Estimated by a model fitted to DFT

## interface between Cu(001) and α-cristobalite-type SiO2(111)
surrogate r²SCAN+rVV10 results
remark: this method failed a lab check: a work of adhesion's change between two substrates
interface separation energy: 0.82 J/m²

## interface between Os(0001) and NaCl(001)
surrogate r²SCAN+rVV10 results
remark: this method failed a lab check: a work of adhesion's change between two substrates
interface separation energy: 0.45 J/m²

## Pd3Sn(111) [Pm-3m] covered by CuAl2(110) [I4/mcm]
surrogate r²SCAN+rVV10 results
work of separation per unit area: 3.11 J/m²

## WSi2(101) [I4/mmm] covered by MgCu2(111) [Fd-3m]
surrogate r²SCAN+rVV10 results
work of separation per unit area: 3.32 J/m²

## NbRuSb(110) [F-43m] covered by LaPd3(100) [Pm-3m]
surrogate r²SCAN+rVV10 results
remark: this method failed a lab check: work of separation
work of separation per unit area: 3.05 J/m²

## Mg3Sb2(01-11) [P-3m1] covered by YSi(010) [Cmcm]
surrogate r²SCAN+rVV10 results
remark: this method failed a lab check: work of separation
work of separation per unit area: 1.04 J/m²

## I4/m Ti5Se4(100) on Im-3m Mo(110)
surrogate r²SCAN+rVV10 results
work of separation per unit area: 2.06 J/m²

## ZnF2(100) [P4_2/mnm] covered by V3S(110) [I-42m]
surrogate r²SCAN+rVV10 results
remark: this method failed a lab check: work of separation
work of separation per unit area: 1.38 J/m²

## ZnO(0001)A [P6_3mc] covered by Hf2S(0001) [P6_3/mmc]
surrogate r²SCAN+rVV10 results
remark: this method failed a lab check: work of separation
work of separation per unit area: 3.95 J/m²

## GeO2(100) [P4_2/mnm] covered by Ni3Se2(10-11) [R32]
surrogate r²SCAN+rVV10 results
remark: this method failed a lab check: work of separation
work of separation per unit area: 0.45 J/m²

## Nb2GaC(0001) [P6_3/mmc] covered by MgB2(10-11) [P6/mmm]
surrogate r²SCAN+rVV10 results
work of separation per unit area: 4.16 J/m²

## I4/mmm Gd2BiO2(101) on Pm-3m SmRh(110)
surrogate r²SCAN+rVV10 results
work of separation per unit area: 1.62 J/m²